Ge22Sb25Se53 glass (at.%) | ML-r²SCAN with HSE06's shift (remark: a learned potential made the glass; this method failed a lab check) | estimated optical band gap (Tauc): 1.01 eV
BaCa2Y6O12 (Cm), Ca migration by the vacancy mechanism, charge: 2, path: the easiest | ML-HSE06 on a learned potential's paths | E_mig: 1.46 eV
Au(001)/rock salt-type LiF(110) | ML-r²SCAN+rVV10 with HSE06 band edges | electron barrier height: 6.49 eV
LaY3B4O12 (R32) | ML-DFT-r2SCAN (remark: without LO-TO splitting) | highest phonon wavenumber at q = 0 (without LO–TO splitting): 1297 cm⁻¹
junction between AlP0.0625As0.9375 and In0.75Ga0.25As0.1875P0.8125, (001) orientation, at the in-plane lattice constant of InP | ML-HSE06 + SOC (remark: this method failed a lab check) | barrier height for electrons going from the first layer to the second layer: -0.34 eV
CaAl2/GaSb(100) interface | ML-r²SCAN with HSE06 band edges (remark: this method failed a lab check) | electron barrier height: 0.12 eV
monolayer SnSe2/Ga(010) | ML-r²SCAN+rVV10 with HSE06 band edges (remark: this method failed a lab check) | electron barrier height: 0.37 eV
tin yttrium telluride (SnY2Te4) (R-3m), (0001) face, from the bulk band edges | ML-DFT-HSE06 | ionisation energy: 5.70 eV